non-crystalline Ta$_{0.8}$Hf$_{0.2}$O$_{2.4}$ was studied in ML-r2SCAN+rVV10 (remark: a learned potential made the glass), where its mass density ρ$_{m}$ equals 7.87 g/cm3.